Neural-network predictions (not simulated directly):

P4/nmm SmSF(001) on P63/mmc CaIn2P2(0001) by ML-r2SCAN+rVV10 (remark: this method failed a lab check) => work of separation 1.0 J/m2
orthorhombic Bi4Ag3CuMg3Pu in #47, (010) surface plane by ML-r2SCAN+rVV10 => E_vac − EF 4.1 eV
monolayer PdS2 on WSi2(110) by ML-r2SCAN+rVV10 => unrelaxed work of separation W_sep 1.9 J/m2
Hf0.69Lu0.31O1.845 glass by ML-r2SCAN (remark: a learned potential made the glass) => dielectric constant κ (static) 18
monoclinic MnNa2GeO4 in #7 by ML-r2SCAN (remark: without LO-TO splitting) => top zone-centre optical mode 747 cm^-1
amorphous Si52B36Zr7Al5 oxynitride with 83% N by ML-r2SCAN+rVV10 (remark: a learned potential made the glass) => Young's modulus (Y) 185 GPa
tetragonal Zn2CaGe2 in #139, (001) surface plane by ML-r2SCAN => r²SCAN ΔE_ads(S) -1.6 eV
trigonal Ce3Te2S in #164, Ce and Te on each other's sites, charge: 0 by ML-r2SCAN+rVV10 => swap energy ΔE_swap for two nearby atoms 5.8 eV